Formula	Theory	Remark	Reversible work of separation per unit interface area [J/m^2]
2L-TiNBr	ML-r²SCAN+rVV10	this method failed a lab check	0.245